{"compound": "La2Pd6Sb", "space_group": "C2/m", "method": "ML-r2SCAN", "plasma frequency [eV]": 3.24}
{"compound": "Ag4In2LaZr", "space_group": "Cm", "method": "ML-r2SCAN", "plasma frequency [eV]": 3.02}
{"compound": "C4Hf9IrPd3Zr3", "space_group": "C2", "method": "ML-r2SCAN", "plasma energy in r2SCAN [eV]": 2.06}
{"compound": "AlInPdRh", "space_group": "F-43m", "method": "ML-r2SCAN", "plasma frequency [eV]": 6.82}